Surrogate-model predictions for possibly hypothetical materials (not first-principles results)

[ML-r2SCAN+rVV10] tetragonal Ta₅Si₃ (110) with a monoclinic GdNbO₄ (010) overlayer (remark: this method failed a lab check): ideal work of separation (W_sep) = 2.03 J/m2
[ML-r2SCAN+rVV10] hexagonal BN (0001) with a tetragonal LaCuOSe (102) overlayer (remark: this method failed a lab check): ideal work of separation (W_sep) = 0.40 J/m2
[ML-r2SCAN+rVV10] trigonal BaMg₂Bi₂ (0001) with a hexagonal Hf (101̄1) overlayer (remark: this method failed a lab check): ideal work of separation (W_sep) = 1.84 J/m2
[ML-r2SCAN+rVV10] rhombohedral Cs₂O (0001) with a tetragonal AuBr (001) overlayer, coincidence cell 2 (remark: this method failed a lab check): ideal work of separation (W_sep) = 0.35 J/m2
[ML-r2SCAN+rVV10] cubic Ca₃PN (110) with a hexagonal Ti₃Se₄ (112̄0) overlayer (remark: this method failed a lab check): ideal work of separation (W_sep) = 0.91 J/m2
[ML-r2SCAN+rVV10] cubic SnTe (110) with a cubic Mg₂Sn (110) overlayer (remark: this method failed a lab check): ideal work of separation (W_sep) = 0.98 J/m2
[ML-r2SCAN+rVV10] tetragonal TaP (001) with a tetragonal Pt₂Si (100) overlayer (remark: this method failed a lab check): ideal work of separation (W_sep) = 4.46 J/m2
[ML-r2SCAN+rVV10] RuHf (001) [P4/mmm] with a cubic ZnS (110) overlayer (remark: this method failed a lab check): ideal work of separation (W_sep) = 2.37 J/m2
[ML-r2SCAN+rVV10] monoclinic As₂Se₃ (010) with a trigonal Ge₃N₄ (101̄0) overlayer (remark: this method failed a lab check): ideal work of separation (W_sep) = 0.86 J/m2
[ML-r2SCAN+rVV10] cubic Lu₂O₃ (100) with a trigonal PtS₂ (0001) overlayer (remark: this method failed a lab check): ideal work of separation (W_sep) = 0.67 J/m2
[ML-r2SCAN+rVV10] tetragonal BaSrTi₂O₆ (110) [perovskite (100)] with a cubic Th (110) overlayer (remark: this method failed a lab check): ideal work of separation (W_sep) = 2.74 J/m2
[ML-r2SCAN+rVV10] cubic GaAs (111)A with a trigonal Ge₂As₂Te₅ (0001) overlayer, coincidence cell 3 (remark: this method failed a lab check): ideal work of separation (W_sep) = 0.45 J/m2
[ML-r2SCAN+rVV10] cubic Fe (111) with a cubic Pt (111) overlayer (remark: this method failed a lab check): ideal work of separation (W_sep) = 4.76 J/m2
[ML-r2SCAN+rVV10] cubic MgAl₂O₄ (111) with a tetragonal TiSb₂ (112) overlayer (remark: this method failed a lab check): ideal work of separation (W_sep) = 2.01 J/m2
[ML-r2SCAN+rVV10] tetragonal Ni₃P (110) with a hexagonal Ti₂InN (0001) overlayer (remark: this method failed a lab check): ideal work of separation (W_sep) = 4.39 J/m2
[ML-r2SCAN+rVV10] tetragonal AgInS₂ (110) with a cubic Rh (111) overlayer (remark: this method failed a lab check): ideal work of separation (W_sep) = 2.08 J/m2
[ML-r2SCAN+rVV10] tetragonal Si₃Ge (110) [diamond structure (100)] with a trigonal SiTe₂ (0001) overlayer, coincidence cell 2 (remark: this method failed a lab check): ideal work of separation (W_sep) = 1.09 J/m2
[ML-r2SCAN+rVV10] tetragonal MoO₂ (101) with a tetragonal Ba₄As₂O (001) overlayer (remark: this method failed a lab check): ideal work of separation (W_sep) = 1.41 J/m2
[ML-r2SCAN+rVV10] cubic Pd₃Sn (111) with a cubic PbSe (110) overlayer (remark: this method failed a lab check): ideal work of separation (W_sep) = 1.39 J/m2
[ML-r2SCAN+rVV10] cubic CaS (100) with a cubic HfN (100) overlayer (remark: this method failed a lab check): ideal work of separation (W_sep) = 0.76 J/m2
[ML-r2SCAN+rVV10] hexagonal GaN (112̄0) with a tetragonal LaOF (100) overlayer (remark: this method failed a lab check): ideal work of separation (W_sep) = 1.31 J/m2
[ML-r2SCAN+rVV10] Fm-3m Ag(110) on Pm-3m HfRu(100), fit 2 (remark: this method failed a lab check): ideal work of separation (W_sep) = 3.11 J/m2
[ML-r2SCAN+rVV10] Fm-3m Ar(110) on P63/mmc V2AlC(0001) (remark: this method failed a lab check): ideal work of separation (W_sep) = 0.28 J/m2
[ML-r2SCAN+rVV10] trigonal CaZn₂As₂ (0001) with a tetragonal KrF₂ (101) overlayer (remark: this method failed a lab check): ideal work of separation (W_sep) = 1.78 J/m2
[ML-r2SCAN+rVV10] cubic SrF₂ (110) with a cubic Nb₃Sn (100) overlayer (remark: this method failed a lab check): ideal work of separation (W_sep) = 0.93 J/m2
[ML-r2SCAN+rVV10] P-4m2 InGaSb2(001) [zincblende (100)] on Fd-3m Ge(110) (remark: this method failed a lab check): ideal work of separation (W_sep) = 1.20 J/m2
[ML-r2SCAN+rVV10] cubic Cu (111) with a monoclinic MgGeO₃ (110) overlayer, coincidence cell 2 (remark: this method failed a lab check): ideal work of separation (W_sep) = 1.10 J/m2
[ML-r2SCAN+rVV10] trigonal PtTe₂ (0001) with a hexagonal Mg (0001) overlayer (remark: this method failed a lab check): ideal work of separation (W_sep) = 0.80 J/m2
[ML-r2SCAN+rVV10] hexagonal Li₃P (0001) with a cubic Na₂S (110) overlayer (remark: this method failed a lab check): ideal work of separation (W_sep) = 0.67 J/m2
[ML-r2SCAN+rVV10] cubic Au (111) with a cubic ErAs (100) overlayer (remark: this method failed a lab check): ideal work of separation (W_sep) = 1.63 J/m2
[ML-r2SCAN+rVV10] trigonal La₂O₂Se (0001) with a cubic ScRh₃ (110) overlayer (remark: this method failed a lab check): ideal work of separation (W_sep) = 1.89 J/m2
[ML-r2SCAN+rVV10] P63/mmc BN(0001) on P21/c Ca3WO6(001) (remark: this method failed a lab check): ideal work of separation (W_sep) = 0.52 J/m2